{"formula": "BaTi3(BO3)4", "sg": "P1", "xc": "ML-HSE06 hybrid DFT", "predicted band gap Eg [eV]": 1.9}
{"formula": "Nb3Se4 on germanium(001)", "xc": "ML-r2SCAN with HSE06 band edges", "remark": "this method failed a lab check", "barrier height ΦBn [eV]": 0.6}
{"formula": "amorphous HfLaWCr (atomic ratio Hf:La:W:Cr = 60:15:14:11)", "xc": "ML-r2SCAN meta-GGA", "remark": "a learned potential made the glass", "formation energy relative to the pure elements [eV/atom]": 0.2}
{"formula": "YZn on CdS(10-10)", "xc": "ML-r2SCAN with HSE06 band edges", "remark": "this method failed a lab check", "barrier height ΦBn [eV]": -0.1}
{"formula": "P63mc gallium nitride (0001)B with a Pm-3m ZrIr3(110) overlayer, fit 4", "xc": "ML-r2SCAN+rVV10", "remark": "this method failed a lab check", "interfacial work of separation [J/m²]": 3.6}
{"formula": "gold(111) on top of lithium fluoride (001) (rock salt structure)", "xc": "ML-r2SCAN+rVV10 with HSE06 band edges", "barrier height ΦBn [eV]": 6.6}
{"formula": "tetragonal Cu2NaP2", "sg": "I4/mmm, no. 139", "xc": "ML-r2SCAN meta-GGA", "compression modulus [GPa]": 87}
{"formula": "F-43m aluminum phosphide (110) with an I4/mmm diplatinum silicide (101) overlayer", "xc": "ML-r2SCAN+rVV10", "remark": "this method failed a lab check", "interfacial work of separation [J/m²]": 1.7}